Every entry in this file is a machine-learned estimate of what the listed functional would return, not a calculated or measured result. Some random noise has been added.

For an interface holding 11.9 B atoms per square nanometre between Ag(001) and Ti-ended 211 MAX-type Ti2SC(0001) (remark: this method has passed no lab check, and failed one on pairs that react), the relaxed work of adhesion at the ML-r2SCAN+rVV10 level of theory is 2.4 J/m².
As for the interface between Ni(001) and corundum-type Al2O3(11-20) containing an amount of H equivalent to 0.17 ML (remark: not checked against measurements), the work of adhesion (energy per area to part the interface into relaxed surfaces, leaving the impurity where the energy is lower) with ML-r2SCAN comes out at about 1.1 J/m².
Result for V(110) on bixbyite-type Y2O3(110) with Mn at a dose of 2.5e14 cm^-2 trapped beneath the film (remark: not checked against measurements), ML-r2SCAN level, interfacial work of separation: 1.8 J/m2.
System: the Mg(0001)/Hf-ended orthorhombic perovskite-type SrHfO3(101) stack with B at an areal density of 3.8 nm^-2 between the layers (remark: not checked against measurements); functional: ML-r2SCAN; impurity-modified work of separation: 0.7 J/m2.
For the work of adhesion (energy per area to part the interface into relaxed surfaces, leaving the impurity where the energy is lower) for Pb(001) deposited over N at an areal density of 9.1 nm^-2 on MnP-type NiSi(011) (remark: not checked against measurements), the ML-r2SCAN value is 0.88 J/m2.
Our ML-r2SCAN+rVV10 estimate of the relaxed interfacial work of separation for the Rh(001)/corundum-type Ga2O3(11-20) boundary decorated with 1.4e15 atoms/cm² of C (remark: this method failed a lab check: a work of adhesion's change between two substrates) is 1.0 J/m2.
If you need the relaxed work of separation (impurity left on the energetically preferred surface) for Tl(0001) in contact with C40-type TaSi2(10-11) across an interface containing 8.8 B atoms per square nanometre (remark: not checked against measurements), ML-r2SCAN gives 1.0 J/m².
This section concerns Mo(110) on B-type pentoxide-type Nb2O5(111) with N at an areal density of 4.0 nm^-2 where the two meet (remark: this method failed a lab check: a work of adhesion's change between two substrates), whose film-substrate work of separation (including relaxation, with the impurity remaining on the surface where it is more stable) in ML-r2SCAN+rVV10 is 1.54 J/m².
The predicted work of separation (relaxed, with the impurity staying on whichever surface gives the lower energy) for Cu(001) on rock salt-type VN(110) with a sheet density of 1.4e15 H atoms per cm² between them (remark: this method has passed no lab check, and failed one on pairs that react), using ML-r2SCAN+rVV10, is about 1.9 J/m2.
The table lists the ML-r2SCAN work of adhesion (energy per area to part the interface into relaxed surfaces, leaving the impurity where the energy is lower) for orthorhombic perovskite-type NaTaO3(120) covered first with 6.8e14 Cl atoms per square centimetre and then with Pt(001) (remark: not checked against measurements) as 0.21 J/m².
